Surrogate-model predictions

We ran ML-estimated r2SCAN+rVV10 on a film of Hf(0001) on Al₂SiO₅(001) (remark: this method failed a lab check: a work of adhesion's change between two substrates) and found that its work of separation is 2 J/m².
We ran ML-estimated r2SCAN+rVV10 on P63/mmc CrSb(10-10) on Pm-3m Pd3Sn(100) and found that its work of separation is 2.5 J/m².
When HfTe₂(0001)/K₃Sb(0001) is calculated with ML-estimated r2SCAN+rVV10 (remark: this method failed a lab check: work of separation), the work of separation is 0.5 J/m².
When a film of Os(0001) on BaO-terminated BaSnO₃(001) is calculated with ML-estimated r2SCAN+rVV10 (remark: this method failed a lab check: a work of adhesion's change between two substrates), the work of separation is 0.8 J/m².
When MgAu(110)/Ca₃BiN(110) is calculated with ML-estimated r2SCAN+rVV10 (remark: this method failed a lab check: work of separation), the work of separation is 0.8 J/m².
We ran ML-estimated r2SCAN+rVV10 on a film of Ce(001) on ScB₂(101̄1) (remark: this method has passed no lab check, and failed one on pairs that react) and found that its work of separation is 2.5 J/m².
When PbSe(111)/SiC(110) (F4̄3m) is calculated with ML-estimated r2SCAN+rVV10, the work of separation is 1.1 J/m².
We ran ML-estimated r2SCAN+rVV10 on AuSn(0001)/Sn(110) and found that its work of separation is 1.8 J/m².
We ran ML-estimated r2SCAN+rVV10 on RuSb₂(101)/CaSc₂O₄(001) and found that its work of separation is 1 J/m².
We ran ML-estimated r2SCAN+rVV10 on a film of Hf(0001) on C-terminated Ti₃AlC(001) (remark: this method has passed no lab check, and failed one on pairs that react) and found that its work of separation is 3.7 J/m².
We ran ML-estimated r2SCAN+rVV10 on AlB₂(0001)/SiC(111)A (F4̄3m) (remark: this method failed a lab check: work of separation) and found that its work of separation is 4.5 J/m².
When Fe₂B(001)/MoB(001) is calculated with ML-estimated r2SCAN+rVV10, the work of separation is 6.2 J/m².
We ran ML-estimated r2SCAN+rVV10 on Cs(111)/PbSe(111) (remark: this method failed a lab check: work of separation) and found that its work of separation is 0.9 J/m².
We ran ML-estimated r2SCAN+rVV10 on Cmce Ba2PdF6(100) on F-43m CdS(100) and found that its work of separation is 0.7 J/m².
When a film of Na(110) on Si-terminated V₃Si(111) is calculated with ML-estimated r2SCAN+rVV10 (remark: this method has passed no lab check, and failed one on pairs that react), the work of separation is 1.3 J/m².
When Pt₂B(0001)/WB₂(101̄2) is calculated with ML-estimated r2SCAN+rVV10, the work of separation is 3.7 J/m².
When RuO₂(110)/TiC(100) is calculated with ML-estimated r2SCAN+rVV10, the work of separation is 2.7 J/m².
When Li₃NbO₄(110)/NaInSe₂(112̄0) is calculated with ML-estimated r2SCAN+rVV10, the work of separation is 0.7 J/m².
When I4/mmm Pt2Si(100) on Fm-3m Al(111) is calculated with ML-estimated r2SCAN+rVV10, the work of separation is 3 J/m².
We ran ML-estimated r2SCAN+rVV10 on Fm-3m Rb2O(111) on Pnma SrCaGe(001) and found that its work of separation is 0.8 J/m².
We ran ML-estimated r2SCAN+rVV10 on NiMnSb(100)/Ag(111) and found that its work of separation is 2.2 J/m².
We ran ML-estimated r2SCAN+rVV10 on Na₃OCl(110)/HgCdTe₂(001) [zincblende (100)] and found that its work of separation is 0.6 J/m².
We ran ML-estimated r2SCAN+rVV10 on Ca(111)/ThNi₂(0001) and found that its work of separation is 3.1 J/m².
When MnIr(101)/TiS₂(0001) is calculated with ML-estimated r2SCAN+rVV10 (remark: this method failed a lab check: work of separation), the work of separation is 1.7 J/m².
We ran ML-estimated r2SCAN+rVV10 on Ti₃O(0001)/TmAu(111) and found that its work of separation is 3.3 J/m².
We ran ML-estimated r2SCAN+rVV10 on Fm-3m LaBi(100) on Fm-3m RbCl(100) (remark: this method failed a lab check: work of separation) and found that its work of separation is 0.5 J/m².
When Cr₃C(011)/BaPd(111) is calculated with ML-estimated r2SCAN+rVV10, the work of separation is 2.3 J/m².
When Cu₂ZnSiS₄(110)/KErS₂(101̄1) is calculated with ML-estimated r2SCAN+rVV10, the work of separation is 0.5 J/m².
We ran ML-estimated r2SCAN+rVV10 on Mo₂N(101)/V₂B₃(111) and found that its work of separation is 4.7 J/m².
When YCuS₂(100)/Sr₂TiO₄(001) is calculated with ML-estimated r2SCAN+rVV10, the work of separation is 0.5 J/m².
When P4/mbm Ta3B2(100) on Fm-3m La(111) is calculated with ML-estimated r2SCAN+rVV10, the work of separation is 3.2 J/m².
We ran ML-estimated r2SCAN+rVV10 on Ir(100)/NiMnSb(110) and found that its work of separation is 4.3 J/m².